Compound  Space group  Theory  Effective mass of a hole (m*$_{h}$) [m_0]
ZrBa$_{7}$SeS$_{8}$  P1  ML-r²SCAN+rVV10  2.21
CrMgKF$_{6}$  P$\bar{3}$1c  ML-r²SCAN+U  43
C$_{4}$H$_{4}$ON$_{2}$S  P$\bar{1}$  ML-r2SCAN meta-GGA  5.5
Hg$_{3}$PbS$_{4}$  I$\bar{4}$2m  ML-r2SCAN meta-GGA  0.70
LaHS  P63/mmc  ML-r2SCAN meta-GGA  0.85
Bi$_{5}$ZnSr$_{9}$Rb$_{4}$P$_{3}$  Pm$\bar{3}$m  ML-r²SCAN+rVV10  0.47
ZnAg$_{2}$Br$_{4}$  I$\bar{4}$2m  ML-r²SCAN+rVV10  1.61
V$_{3}$Ca$_{8}$AsCl$_{24}$  P$\bar{1}$  ML-r²SCAN+U+rVV10  18.3
BiPbTlBr$_{6}$  P$\bar{3}$1c  ML-r²SCAN+rVV10  0.75
Zr2(AsO4)2(SeO4)  Cc  ML-r2SCAN meta-GGA  7.0
Zn3Sb2Ir4F24  P-4  ML-r2SCAN meta-GGA  21.4
MnSr$_{3}$O$_{4}$  Pca2$_{1}$  ML-r2SCAN meta-GGA  12.2
Pb$_{4}$Ca$_{2}$BaS$_{7}$  C2/m  ML-r²SCAN+rVV10  0.58
Li2TaO3  Ama2  ML-r2SCAN meta-GGA  0.94
CsB3O5  P212121  ML-r2SCAN meta-GGA  13.6
Sc$_{2}$CaSrO$_{5}$  P2$_{1}$  ML-r2SCAN meta-GGA  2.54